ML-r²SCAN with HSE06 band edges predicts that Ca2N on Si(001) (remark: this method failed a lab check) has an n-SBH of 0.4 eV.
an ML model of a dielectric-dependent hybrid with spin–orbit coupling predicts that the β-(AlxIn1−x)2O3 (x = 0.75)/β-Al1.25In0.25Ga0.5O3 interface, strained to β-Ga2O3 (001) (remark: this method failed a lab check) has a conduction band offset of β-Al1.25In0.25Ga0.5O3 with respect to β-Al1.5In0.5O3 of -0.1 eV.
ML-r²SCAN with hybrid band edges gives InP with an a-NdScO3 overlayer (remark: a learned potential made the glass; this method failed a lab check; 4f levels left out) a conduction band discontinuity (NdScO3 relative to InP) of 2.5 eV.
ML-HSE06 gives Ga3Ir(NO2)4(NO3)16 (P1, triclinic) an estimated VBM–CBM gap of 2.2 eV.
ML-r²SCAN+rVV10 with HSE06 band edges predicts that the La2Pd2O5(110) (P4_2/m)/AcCl3(10-10) (P6_3/m) heterojunction has a valence band offset of La2Pd2O5 with respect to AcCl3 of 2.1 eV.
ML-r2SCAN gives barium scandium plutonium oxide (BaScPuO6) (P-1, triclinic) a ΔE_f of -3.1 eV atom⁻¹.
ML-r²SCAN+rVV10 with HSE06 band edges predicts that the KCl(100) (Fm-3m)/CaO(100) (Fm-3m) heterojunction has a valence band offset of KCl with respect to CaO of -2.1 eV.
ML-r²SCAN+rVV10 with HSE06 band edges gives Fm-3m TiN(100) on P2/c YTaO4(11-1) (remark: this method failed a lab check) an n-SBH of 0.9 eV.